Task: estimate the ML-r2SCAN with HSE06 band edges result for InBi deposited on ZnO(0001) (remark: this method failed a lab check).
Answer: Schottky barrier to the conduction band -0.35 eV